Estimates for ideal, clean interfaces

C2/m NbSb2(001) on P-31m SrSb2O6(10-11); ML-r2SCAN+rVV10 (remark: this method failed a lab check: work of separation); work of separation 2.68 J m⁻²
NiAl(110)/HfGeO₄(112) (scheelite structure) stack; ML-r2SCAN+rVV10 (remark: this method failed a lab check: a work of adhesion's change between two substrates); work of separation 1.66 J m⁻²
Nb₃Sn(100)/Ca₄Bi₂O(001); ML-r2SCAN+rVV10 (remark: this method failed a lab check: work of separation); work of separation 1.26 J m⁻²
YPt₃(110)/FeNi₃(110); ML-r2SCAN+rVV10; work of separation 3.96 J m⁻²
Fd-3m ZnFe2O4(110) on C2/m BaBiO3(10-1); ML-r2SCAN+rVV10; work of separation 1.65 J m⁻²
LaRu₂(110)/WS₂(0001); ML-r2SCAN+rVV10 (remark: this method failed a lab check: work of separation); work of separation 1.45 J m⁻²
In(001)/Ba₂PCl(0001); ML-r2SCAN+rVV10 (remark: this method failed a lab check: work of separation); work of separation 0.35 J m⁻²
NbP(001)/SmRh(111); ML-r2SCAN+rVV10; work of separation 3.6 J m⁻²